{"formula": "MgAl2SiN4", "sg": "I-42m", "case": "gallium substitutional on aluminum", "xc": "ML-r2SCAN with HSE06 band edges", "remark": "further charges may be stable", "acceptor ionization energy (0/-1) [eV]": 5.05}
{"formula": "Co3Si5", "sg": "P-3m1", "xc": "ML-r²SCAN", "predicted band-gap energy [eV]": 0.00}